Estimates, from a fitted model

Columns: ML-estimated bulk modulus B [gigapascals]; ML-estimated Debye temperature [K]; ML-estimated highest phonon frequency [cm⁻¹]; ML-estimated shear modulus [GPa]; ML-estimated thermal conductivity κ [W/(m K)]
CrSBr0.75Cl0.25 (Pmmn) is 18.1 250 394 17.5 4.0
Be₃Cr₀.₀₄Ga₁.₉₆Si₆O₁₈ is 172 740 1203 72 9
Li₃BH₆ is 19.7 570 2350 15.9 3.4
VPd is 191 400 257 89 36
Ga2W is 160 330 265 74 13
Cr₂FeP₂Sb₃ is 103 360 394 67 2.8
PdCoGe₃ is 131 310 271 49.5 19
Cs₂CuCl₀.₀₈Br₃.₉₂ is 12.8 110 243 5.1 0.60
ScClO (Pmmn, No. 59) is 40.5 350 608 27.9 8
CrNiPd₂ is 167 340 242 70 31
BaMn7Ge5O18 is 114 450 812 48.2 2.8
Ni₂S is 139 370 362 52 10
Li₆KPb₅Ag₃O₁₅ is 89 280 614 31.7 1.7
Al2ZnI8 is 10.6 110 356 5.9 0.64
Na₂InS is 26.4 250 233 14.3 3.3
TbTi₅ (P6/mmm, No. 191) is 87 340 248 41.3 11
Ni5Si4 is 182 490 438 81 18
Cu(ClO3)2 is 18.8 240 1226 11.4 1.9
ZrTi2 is 98 300 223 36.1 16
Mn₃MoO₆ is 118 420 754 43.2 2.3
ZrMoGe is 165 410 293 97 17
SbP is 42.0 250 307 28.2 9
SiC₁.₀₁₇B₀.₀₁₄₅Ga₀.₀₀₀₄ (P6₃mc, No. 186) is 211 1100 910 181 190
Nd₂Ir₂S₇ is 108 310 382 51 3.5
P₃Ni₈ (R-3c, No. 167) is 195 380 412 62 15
VSiS₃ is 46.4 340 603 28.7 3.9
La₂S₇Sn₂ is 66 290 349 31.3 1.0
Pb₀.₉₄Ba₀.₀₆O₁.₉₆₈ is 133 290 640 44.9 6.2
TiIO is 34.8 220 575 23.8 2.9
Fe₂Ti₂O₇ is 197 610 748 81 5.8
Pr₄Re₂C₃Ni₃O₁₉ is 113 380 1358 46.7 1.9
TaH₃ is 144 400 1805 58 31